Estimated by a model fitted to DFT

estimated r²SCAN+rVV10 gives the tetragonal WSi2(001)/monoclinic Sr2Ru3O10(100) interface an interfacial work of separation of 2.61 J/m².
estimated r²SCAN+rVV10 gives Pm-3m NdCd(111) on Pn-3m SiC2N4(111) (remark: this method failed a lab check: work of separation) an interfacial work of separation of 1.69 J/m².
estimated r²SCAN+rVV10 predicts that the rhombohedral LaCuO2(01-12)/orthorhombic AlGaN2(010) [wurtzite (10-10)] interface has an interfacial work of separation of 1.34 J/m².
estimated r²SCAN+rVV10 gives the orthorhombic SrBi2Ta2O9(110)/orthorhombic PdF4(110) interface an interfacial work of separation of 1.89 J/m².